Predictions of a model fitted to DFT for materials that may not exist.

According to ML-r²SCAN, HfPd12Au6 in #148 has an ω_p of 3.6 eV.
According to ML-r²SCAN, Zr3Fe4Si4 in #71 has an ω_p of 2.0 eV.
At the ML-r²SCAN level, Ba6InGa2 in I4/mcm shows an ω_p of 1.6 eV.
According to ML-r²SCAN, MgZrFe4 in F-43m has an ω_p of 3.5 eV.
At the ML-r²SCAN level, MgAl2Ga2 in P4/mbm shows an ω_p of 8.4 eV.
According to ML-r²SCAN, La9AlZn2Ru2 in #221 has an ω_p of 2.6 eV.
According to ML-r²SCAN, Sr3Ca2Cu in Immm has an ω_p of 2.8 eV.
According to ML-r²SCAN, LaAu3Si in #107 has an ω_p of 4.6 eV.
According to ML-r²SCAN, AlPt4Cu4 in #139 has an ω_p of 5.9 eV.
According to ML-r²SCAN, ScHf2ZrAs4 in #10 has an ω_p of 5.1 eV.
At the ML-r²SCAN level, BaSc4FeSn5 in #6 shows an ω_p of 1.9 eV.
According to ML-r²SCAN, MnSe2 in #58 has an ω_p of 2.3 eV.
According to ML-r²SCAN, TiIrP4 in #3 has an ω_p of 2.1 eV.
At the ML-r²SCAN level, Ni2Sn2Si in #164 shows an ω_p of 5.6 eV.
According to ML-r²SCAN, BaMg2AuAl in #123 has an ω_p of 3.4 eV.
According to ML-r²SCAN, Th2Pd2Au in P4/mbm has an ω_p of 3.8 eV.
At the ML-r²SCAN level, Fe3Sn6Sb in #12 shows an ω_p of 2.6 eV.
According to ML-r²SCAN, Rh3Te4 in #12 has an ω_p of 3.0 eV.
According to ML-r²SCAN, from the Fermi surface, ScRuGe2 in #55 has an average plasma frequency ω_p of 2.6 eV.
According to ML-r²SCAN, La4TiZn7Pd6 in #15 has an ω_p of 2.5 eV.
According to ML-r²SCAN, from the Fermi surface, Ga4Cu2Rh in #12 has an average plasma frequency ω_p of 5.6 eV.
According to ML-r²SCAN, Ti2CoSn2 in #139 has an ω_p of 2.7 eV.
According to ML-r²SCAN, Fe4GaAl3 in Fm-3m has an ω_p of 3.2 eV.
At the ML-r²SCAN level, Ca2Al3ZnGa4 in #115 shows an ω_p of 4.6 eV.
At the ML-r²SCAN+rVV10 level, Sr2La3PRh3 in #139 shows an ω_p of 2.6 eV.
At the ML-r²SCAN level, CsHf3SnBi4 in #191 shows an ω_p of 2.9 eV.
At the ML-r²SCAN level, ZrTi2CuN in P4/mmm shows an ω_p of 3.0 eV.
At the ML-r²SCAN+rVV10 level, La12Ta4Co8Rh in P-42m shows an ω_p of 2.2 eV.
At the ML-r²SCAN level, V4ZnAsN2 in #187 shows an ω_p of 2.4 eV.
At the ML-r²SCAN level, Ca2RhGe2 in #12 shows an ω_p of 2.9 eV.
According to ML-r²SCAN, Fe3Co4In in #229 has an ω_p of 5.6 eV.
According to ML-r²SCAN, MnCoRhGa in F-43m has an ω_p of 3.7 eV.